Machine-learning estimates, not calculations

compound & symmetry & case & method & result \\
\hline
wurtzite ZnO & - & Mn on the Zn site paired with a Zn vacancy in the 0 charge state & ML-r2SCAN & migration barrier 1.32 eV \\
In2O3 & - & -2 state of Mo on the In site paired with a In vacancy, bixbyite & estimated r2SCAN & migration energy 2.93 eV \\
InP & F-43m & migration of interstitial ruthenium, zinc-blende, charge 0 & ML-predicted HSE06 & migration enthalpy 0.96 eV \\
ZnTe & F-43m & interstitial P carrying total charge 0, zinc-blende & ML-estimated r2SCAN & migration barrier 0.63 eV \\